1. BaIr4Pd6(0 0 1) surface [No. 123]: ML-r²SCAN γ_surf 0.9 J/m²
2. Bi2MoHg4(10-14) surface [No. 166]: ML-r2SCAN+rVV10 γ_surf 0.5 J/m²
3. Ba3CuGa2(1 0 0) surface [No. 15]: ML-r²SCAN γ_surf 0.4 J/m²
4. Ag2SiO3 (silver metasilicate) [No. 64], (0 1 2) surface plane: ML-r2SCAN+rVV10 γ_surf 0.8 J/m²
5. MnCl (manganese monochloride) [No. 121], (1 1 2) surface plane: ML-r2SCAN+rVV10 γ_surf 0.2 J/m²
6. C22H24O4S2(0 1 0) surface [No. 2]: ML-r2SCAN+U γ_surf 0.0 J/m²
7. RbTiIO6(10-12) surface [No. 149]: ML-r²SCAN γ_surf 0.6 J/m²
8. HgSr31O16Te16(2 1 0) surface [No. 5]: ML-r²SCAN γ_surf 0.6 J/m²
9. Ho5Rh2O12(1 1 -2) surface [No. 12]: ML-r²SCAN γ_surf 1.2 J/m²
10. Y2Rh6Si(1 1 1) surface [No. 225]: ML-r²SCAN γ_surf 1.9 J/m²
11. Cs3LiCu2Bi2(2 0 1) surface [No. 12]: ML-r²SCAN γ_surf 0.2 J/m²
12. Sr7MgPb14SeS21(0 1 1) surface [No. 71]: ML-r2SCAN+rVV10 γ_surf 0.5 J/m²
13. AgGeScSe3 [Cc], (110) surface: ML-r²SCAN γ_surf 0.3 J/m²
14. Sr2CuAgP2S12 [Cc], (010) surface: ML-r²SCAN γ_surf 0.2 J/m²
15. MgIn2SnSb4 [I-42m], (001) surface: ML-r2SCAN+rVV10 γ_surf 0.6 J/m²
16. Zn3Sn3GeAu6S(0001) surface [No. 156]: ML-r²SCAN γ_surf 0.5 J/m²